Properties predicted by machine learning for known or invented materials:

compound; symmetry; method; n∞
Bi2 Br1 Cl1 S2; Pmm2, no. 25; ML-r2SCAN+rVV10 shifted to the HSE06 gap; 2.92
FeC4O4·2H2O; R-3, no. 148; ML-r2SCAN shifted to the HSE06 gap; 1.70
Cd5 F1 O12 P3; P63/m, no. 176; ML-r2SCAN shifted to the HSE06 gap; 1.73
As1 Cs2 Na1; P63/mmc, no. 194; ML-r2SCAN+rVV10 shifted to the HSE06 gap; 2.65